At the ML-DFT-r2SCAN level, cubic ScNb2Si2 (Fm-3m) shows an elastic constant (C11) of 210 GPa.
According to ML-DFT-HSE06, rhombohedral Y2InAs (R-3m) has an estimated band gap with spin-orbit coupling of 0.00 eV.
According to ML-r2SCAN+rVV10, triclinic C26H10F2Fr4O2 (P-1) has an estimated least direct gap slope with log volume of 0.74 eV.
According to ML-r2SCAN+rVV10, rhombohedral CaZnPBr (R-3m) has a distance to the next conduction band of 0.48 eV.
According to ML-DFT-HSE06, monoclinic RbPrTiS4 (P2_1/m) (remark: 4f levels left out) has an estimated least direct gap of 3.10 eV.
At the ML-DFT-r2SCAN level, trigonal RaBPO5 (P3_221) shows a largest longitudinal g of 18 mV m/N.
At the ML-DFT-r2SCAN level, monoclinic Ba2SnSiAs4 (C2/c) shows an electron Frohlich coupling of 1.00.
At the ML-r2SCAN+rVV10 level, the orthorhombic CrB(010)/cubic GaP(100) interface, fit 3 shows a shortest distance across of 2.15 Å.